Machine-learning estimates, not calculations

crystal & theory & remark & result \\
\hline
W(110) deposited on YB6(111) (calcium hexaboride structure) & ML-estimated r2SCAN+rVV10 & this method has passed no lab check, and failed one on pairs that react & reversible work per unit area to separate the interface into two free surfaces 3.77 J/m2 \\
perovskite PrScO3(100) deposited on orthorhombic Sr2Sn(001) & ML-estimated r2SCAN+rVV10 & - & work per unit area to separate the interface into two free surfaces 1.07 J/m2 \\
Ti(0001) deposited on CeO2(110) (fluorite structure) & ML-estimated r2SCAN+rVV10 & this method failed a lab check: a work of adhesion's change between two substrates & reversible work per unit area to separate the interface into two free surfaces 3.68 J/m2 \\
hexagonal Cd(10-10) deposited on tetragonal Hf2Ge(211) & ML-estimated r2SCAN+rVV10 & - & work per unit area to separate the interface into two free surfaces 2.16 J/m2 \\
P4/mmm TiAlN2(001) [rock salt (100)] on Fm-3m Th(100) & ML-estimated r2SCAN+rVV10 & - & work per unit area to separate the interface into two free surfaces 1.87 J/m2 \\
cubic TaC(100) deposited on pyrochlore Gd2Ti2O7(100) & ML-estimated r2SCAN+rVV10 & this method failed a lab check: work of separation & work per unit area to separate the interface into two free surfaces 1.37 J/m2 \\
Pm-3m CuAu3(111) on R-3m B13C2(0001) & ML-estimated r2SCAN+rVV10 & - & work per unit area to separate the interface into two free surfaces 2.87 J/m2 \\
P63/mmc BaAgSb(0001) on P42/mnm SnO2(101) & ML-estimated r2SCAN+rVV10 & - & work per unit area to separate the interface into two free surfaces 1.07 J/m2 \\
anti-PbCl2-type Cs2S(001) deposited on PbFCl-type CaHBr(001) & ML-estimated r2SCAN+rVV10 & - & work per unit area to separate the interface into two free surfaces 0.19 J/m2 \\
rhombohedral Bi3Se4(0001) deposited on monoclinic CuAl(001) & ML-estimated r2SCAN+rVV10 & - & work per unit area to separate the interface into two free surfaces 1.23 J/m2 \\
B2 YAg(111) deposited on cubic BeSe(110) & ML-estimated r2SCAN+rVV10 & this method failed a lab check: work of separation & work per unit area to separate the interface into two free surfaces 0.96 J/m2 \\
Fm-3m Co2FeAl(111) on P63/mcm Zr5Si3(0001) & ML-estimated r2SCAN+rVV10 & - & work per unit area to separate the interface into two free surfaces 4.19 J/m2 \\
bcc V(100) deposited on tetragonal LaOCl(001) & ML-estimated r2SCAN+rVV10 & this method failed a lab check: work of separation & work per unit area to separate the interface into two free surfaces 0.63 J/m2 \\
Fm-3m ThGe(100) on Pm-3m LaCd(100) & ML-estimated r2SCAN+rVV10 & - & work per unit area to separate the interface into two free surfaces 1.85 J/m2 \\
bcc V(100) deposited on tetragonal ZrAl3(001) & ML-estimated r2SCAN+rVV10 & - & work per unit area to separate the interface into two free surfaces 3.69 J/m2 \\
cubic Cs2GeF6(110) deposited on half-Heusler HoNiSb(110) & ML-estimated r2SCAN+rVV10 & - & work per unit area to separate the interface into two free surfaces 0.7 J/m2 \\
cubic CoSi(100) deposited on cubic ZrRu(100) & ML-estimated r2SCAN+rVV10 & - & work per unit area to separate the interface into two free surfaces 4.03 J/m2 \\
tetragonal V3B2(100) deposited on tetragonal LaOCl(001) & ML-estimated r2SCAN+rVV10 & this method failed a lab check: work of separation & work per unit area to separate the interface into two free surfaces 0.99 J/m2 \\
hexagonal Pt2Ge(10-11) deposited on cubic V3Ge(110) & ML-estimated r2SCAN+rVV10 & - & work per unit area to separate the interface into two free surfaces 5.29 J/m2 \\
I4/mmm Na2HgO2(110) on R-3c AlF3(10-14) & ML-estimated r2SCAN+rVV10 & - & work per unit area to separate the interface into two free surfaces 0.77 J/m2 \\
tetragonal Ba2ZrO4(001) deposited on CsCl-type TlCl(110) & ML-estimated r2SCAN+rVV10 & - & work per unit area to separate the interface into two free surfaces 0.53 J/m2 \\
orthorhombic TiSi(001) deposited on hexagonal Zr(0001) & ML-estimated r2SCAN+rVV10 & - & work per unit area to separate the interface into two free surfaces 3.41 J/m2 \\
cubic Fe(111) deposited on α-W(110) & ML-estimated r2SCAN+rVV10 & - & work per unit area to separate the interface into two free surfaces 4.74 J/m2 \\
cubic ZnS(110) deposited on orthorhombic Sn2S3(101) & ML-estimated r2SCAN+rVV10 & - & work per unit area to separate the interface into two free surfaces 0.29 J/m2 \\